A fitted model's guesses for real and hypothetical materials (not first-principles results):

At the ML-r²SCAN+rVV10 level, Na2AuAsS4 [Pc] shows a formation energy of -0.59 eV per atom.
At the ML-HSE06 level, a substitutional Cr impurity at the Sr site (Cr_{Sr}) in Ba2Sr3Pa2Ti2Ge2O18 [F-43m] (remark: further charges may be stable) shows a (+1/0) charge transition level above the VBM of 2.33 eV.